Properties predicted by machine learning (not first-principles results).

Crystal & Space group & Method & Remark & Result \\
\hline
Sc4SnBiN & Cmcm & ML-r²SCAN & - & electron-phonon resistivity at 300 K 69 μΩ-cm \\
Fd-3m PrPt2(111) on Fm-3m SrF2(111) & - & ML-r2SCAN+rVV10 & this method failed a lab check & W$_{sep}$ 0.85 J/m² \\